Machine-learning estimates, not calculations

InP, Zr on interstitial sites in charge state +2, zinc-blende by ML-HSE06 => migration barrier 1.57 eV
monoclinic HfO2 [P21/c], extra, interstitial copper atom next to a N_i interstitial by surrogate HSE06 => charge-conserving binding energy for Cu_i(+1) + N_i(-3) → Cu_i–N_i(-2) 1.44 eV
β-Ga2O3, nearest-neighbor pair of a N interstitial and a P_Ga substitution by estimated HSE06 => binding energy, neutral complex from neutral partners 1.99 eV
rutile SnO2 [P42/mnm], B on Sn's site next to Ta on Sn's site by ML-estimated HSE06 => binding energy in the neutral charge state 2.64 eV
bixbyite In2O3, S_O-Si_In complex by estimated HSE06 => reaction energy gain for S_O(+2) + Si_In(+1) → S_O–Si_In(+3) 0.49 eV
Hf0.5Zr0.5O2 in hafnia's polar orthorhombic form, with Hf and Zr in alternate (001) planes, gallium substituting for oxygen next to lanthanum on the hafnium site by ML-predicted HSE06 => binding energy in the neutral charge state 3.04 eV
hexagonal La2O3, complex formed by substitutional Ge on the La site and an interstitial vanadium atom by ML-estimated hybrid DFT (HSE06) => binding energy for Ge_La^{1-} + vanadium_i^{0} -> (Ge_La–vanadium_i)^{1-} (positive if bound) 1.51 eV
rutile GeO2 [P42/mnm], one Li atom in an interstitial position as a nearest neighbour of a single C atom replacing O by ML-estimated HSE06 (remark: shallow levels aren't counted) => energy of the +3/+1 transition above the valence band top 1.48 eV